Estimates from a network trained on simulations (not simulated directly):

With ML-r²SCAN+rVV10, we obtain for the V-terminated V3Si(111)/Al3Sc(111) interface (remark: this method failed a lab check) a metal–substrate work of adhesion W_a (not exceeding 2σ_metal) of 2.90 J m-2.
With ML-r²SCAN+rVV10, we obtain for the ZrSi(210)/Cu3Au(111) interface (remark: this method failed a lab check) a metal–substrate work of adhesion W_a (not exceeding 2σ_metal) of 2.76 J m-2.
Calculations on the GaPO4(01−12)/Sn(100) interface with ML-r²SCAN+rVV10 (remark: this method failed a lab check) yield a metal–substrate work of adhesion W_a (not exceeding 2σ_metal) of 0.51 J m-2.
Calculations on Al(001) on LaAlO3(11−20) (rhombohedral perovskite structure) with ML-r²SCAN+rVV10 (remark: this method failed a lab check) yield a metal–substrate work of adhesion W_a (not exceeding 2σ_metal) of 1.26 J m-2.
With ML-r²SCAN+rVV10, we obtain for the SrO(110)/W(110) interface (remark: this method failed a lab check) a metal–substrate work of adhesion W_a (not exceeding 2σ_metal) of 1.80 J m-2.
Calculations on the KCl(110)/Pd(001) interface with ML-r²SCAN+rVV10 (remark: this method failed a lab check) yield a metal–substrate work of adhesion W_a (not exceeding 2σ_metal) of 0.66 J m-2.
With ML-r²SCAN+rVV10, we obtain for Cu(111) on Y-ended YB2(11−21) (aluminium diboride structure) (remark: this method failed a lab check) a metal–substrate work of adhesion W_a (not exceeding 2σ_metal) of 2.42 J m-2.
Calculations on the CaF2(111)/Zr(0001) interface with ML-r²SCAN+rVV10 (remark: this method failed a lab check) yield a metal–substrate work of adhesion W_a (not exceeding 2σ_metal) of 0.76 J m-2.
Calculations on the V-terminated V3Si(111)/Ir(111) interface with ML-r²SCAN+rVV10 (remark: this method failed a lab check) yield a metal–substrate work of adhesion W_a (not exceeding 2σ_metal) of 5.1 J m-2.
With ML-r²SCAN+rVV10, we obtain for the RhSi(001)/Pd(111) interface (remark: this method failed a lab check) a metal–substrate work of adhesion W_a (not exceeding 2σ_metal) of 3.69 J m-2.
With ML-r²SCAN+rVV10, we obtain for Pb(001) on Li3PO4(010) (lithiophosphate structure) (remark: this method failed a lab check) a metal–substrate work of adhesion W_a (not exceeding 2σ_metal) of 0.289 J m-2.
With ML-r²SCAN+rVV10, we obtain for the HfSiO4(101)/Tl(0001) interface (remark: this method failed a lab check) a metal–substrate work of adhesion W_a (not exceeding 2σ_metal) of 0.73 J m-2.